SnIrO3 (space group Fd-3m) was studied in ML-r²SCAN, where its predicted energy band gap equals 0.00 eV.

HfO8W2 (space group P-4, no. 81) was studied in ML-r²SCAN, where its average linear thermal expansion coefficient at 300 K equals 5.0 ppm/°C.